Predictions of a model fitted to DFT for known or invented materials.

In0.375Ga0.625As/AlAs0.25Sb0.75 interface (substrate: InP(001))
functional: ML-HSE06 with spin–orbit coupling
remark: this method failed a lab check
CBM of AlAs0.25Sb0.75 relative to In0.375Ga0.625As: 0.86 eV

orthorhombic Zn2Ag3Mg3 (space group Immm)
functional: ML-r2SCAN
G-modulus: 28.4 GPa